Q: What does ML-r2SCAN give for the (110) Sr3NTe surface (Pm-3m)?
A: The work function is 2.72 eV.

Task: estimate the ML-r2SCAN+rVV10 result for the (100) Ti2MnB2 surface (P4/mbm).
Answer: surface energy 3.57 J/m²

Q: What does ML-r2SCAN give for ScTa2Zr2 (R-3m)?
A: The shear modulus is 41.7 GPa.

Q: What does ML-r2SCAN+rVV10 with HSE06 band edges give for R-3m RbSmSe2(11-20)/Immm LiC(101), lattice match 2 (remark: 4f levels left out)?
A: The valence offset (film less substrate) is 1.98 eV.

Task: estimate the ML-r2SCAN+rVV10 result for a-TiO2-MgO (molar ratio 75:25) (remark: a learned potential made the glass).
Answer: Young's modulus 124 GPa

Task: estimate the ML-r2SCAN result for a dilute Co solute in zirconium (P6/mmm).
Answer: heat of solution from its element 0.89 eV

Q: What does ML-r2SCAN give for Tl solute in Co at 850 K?
A: The free energy of segregation to grain boundaries is -0.91 eV.

Q: What does ML-r2SCAN+rVV10 give for the (100) surface of Cs2Se2S (Pnma)?
A: The ionization energy is 3.87 eV.